| Crystal | Space group | Method | Hydrostatic pressure coefficient of the energy gap [meV/GPa] |
|---|---|---|---|
| CdAl4As4S | R3m, no. 160 | ML-DFT-r2SCAN | 12 |